# ML estimates for real and hypothetical materials (not simulated directly)

With ML-r2SCAN with HSE06 band edges, we obtain for ScNi$_{2}$Ga deposited on GaN(10$\bar{1}$0) (remark: this method failed a lab check) a Φ$_{Bn}$ of 0.8 eV. With ML-r2SCAN+D4, we obtain for CuZn$_{4}$S$_{4}$Br [P2$_{1}$3] an estimated VBM–CBM gap of 1.8 eV. With ML-r2SCAN+rVV10, we obtain for 40.8B$_{2}$O$_{3}$-59.2SiO$_{2}$ glass (mol%) (remark: a learned potential made the glass) a ΔE$_{form}$ of -2.7 eV per atom. Calculations on SrNiAuP(211) [P4/mbm] with ML-r²SCAN yield a workfunction of 3.4 eV. Calculations on Cs$_{2}$HgSiTe$_{4}$ [I$\bar{4}$2m] with ML-r2SCANh yield a total (electronic + ionic) dielectric constant of 9. Calculations on Mo3Hf on amorphous ZrO2 with ML-r²SCAN (remark: a learned potential made the glass; this method failed a lab check) yield an eWF of 3.9 eV. With ML-r2SCAN with HSE06's shift, we obtain for amorphous Ta79Zn21 oxide (remark: a learned potential made the glass; this method failed a lab check) an estimated E$_{g}$ (Tauc) of 4.7 eV. Calculations on Ni$_{Al}$ in Cs$_{13}$RbAlFe$_{17}$O$_{34}$ [I$\bar{4}$m2] with ML-r2SCAN with HSE06 band edges (remark: further charges may be stable) yield a (0/-1) CTL above the VBM of 2.2 eV. Calculations on the In$_{0.75}$Ga$_{0.25}$As$_{0.75}$Sb$_{0.25}$/InP heterojunction on In$_{0.875}$Al$_{0.125}$As(001) with ML-HSE06 + SOC (remark: this method failed a lab check) yield a conduction band lineup (InP measured from In$_{0.75}$Ga$_{0.25}$As$_{0.75}$Sb$_{0.25}$) of 0.4 eV. With ML-r²SCAN, we obtain for Sr2Pd2In [C2/c] a plasma frequency ω$_{p}$ of 2.6 eV. Calculations on Mn$_{8}$Mo$_{3}$PtO$_{16}$ [P4/nmm] with ML-r²SCAN yield a shear modulus G of 45 GPa. With ML-r²SCAN, we obtain for Ca$_{3}$Al$_{2}$O$_{6}$ [R$\bar{3}$] an estimated VBM–CBM gap of 4.3 eV. Calculations on the (Hf_Ta + Ta_Hf) defect complex in NaHfTaO$_{5}$ [C2/c] (charge: 0) with ML-r²SCAN yield a swap energy ΔE$_{swap}$ for two nearby atoms of 0.7 eV. With ML-r²SCAN, we obtain for Cs2Sm8Ga3CoPb3 [P63mc] a shear modulus G of 22 GPa. Calculations on 1L-SnO contacted by Sb(0001) with ML-r2SCAN+rVV10 yield an unrelaxed W$_{sep}$ of 0.2 J/m². With ML-r²SCAN, we obtain for the (01-15) surface of RaLaGaSnO6 [R3] a surface energy σ of 1.1 J/m².